Calculated results with some random noise added

At the approximate HSE06 level, Al substituting for Ga next to a missing O atom in InGaZnO4 (P2/m) (an ordered alloy) shows a location of ε(+2/0) above the valence band edge of 2.93 eV.

According to approximate HSE06, silicon in place of one hafnium atom next to substitutional strontium on the hafnium sublattice in polar orthorhombic HfO2 (remark: the host may rearrange around Si_Hf–Sr_Hf(0)) has a position of the 0/-2 level above the VBM of 1.83 eV.

According to approximate HSE06, the nearest-neighbour pair of substitutional Be on the Ga site and a single H interstitial in zinc-blende GaAs (F-43m) has a defect-pair binding energy for Be_Ga(-1) + H_i(+1) → Be_Ga–H_i(0) of 1.02 eV.

At the approximate HSE06 level, a F_O substitution beside Cl replacing an O atom in α-Al2O3 (remark: a lower state of Cl_O–F_O(+3) may be missing) shows a complex binding energy for total charge +3 of 0.23 eV.